Machine-learning estimates, not calculations

crystal; method; ideal work of separation [J/m^2]
WSi2 (101) [I4/mmm] grown on LaRh (001) [Cmcm]; ML-predicted r²SCAN+rVV10; 2.8